Estimated by a model fitted to DFT

| Compound | Space group | Case | Theory | Remark | Result |
|---|---|---|---|---|---|
| rutile SnO2 | P42/mnm | Cl on O's site next to a vacancy of Sn | estimated HSE06 | - | association energy (Cl_{O}• + V_{Sn}× ⇌ (Cl_{O}–V_{Sn})•, positive if bound) 2.48 eV |
| monoclinic ZnGaInO4 | P2/m | Be–Cd defect pair (Be_{Zn}–Cd_{Ga}), ordered mixed crystal | estimated HSE06 | shallow levels aren't counted | (+/0) defect level above the top of the valence band 0.34 eV |
| zircon-type ZrSiO4 | - | Fe–Ta defect pair (Fe_{Zr}–Ta_{Zr}) | surrogate HSE06 | shallow levels aren't counted | (+/0) defect level above the top of the valence band 1.03 eV |
| monoclinic ordered Hf0.5Zr0.5O2 | Pc | Fe–Mn defect pair (Fe_{Zr}–Mn_{Hf}), ordered mixed crystal | ML-estimated HSE06 | shallow levels aren't counted | (4+/3+) defect level above the top of the valence band 0.23 eV |
| AlAs | - | Te–Zn defect pair (Te_{As}–Zn_{Al}) | ML-predicted HSE06 | - | association energy (Te_{As}• + Zn_{Al}′ ⇌ (Te_{As}–Zn_{Al})×, positive if bound) 0.58 eV |
| AlN | - | Bi_{i} migration, -1 charge state | ML-estimated r2SCAN | - | migration barrier 1.61 eV |
| 4H-SiC | P63mc | O on C's site next to interstitial Co | estimated HSE06 | - | association energy (O_{C}× + Co_{i}× ⇌ (O_{C}–Co_{i})×, positive if bound) 1.46 eV |
| 2H-WSe2 | - | Al–Mo defect pair (Al_{W}–Mo_{W}) | surrogate HSE06 | - | association energy (Al_{W}′′ + Mo_{W}× ⇌ (Al_{W}–Mo_{W})′′, positive if bound) -0.14 eV |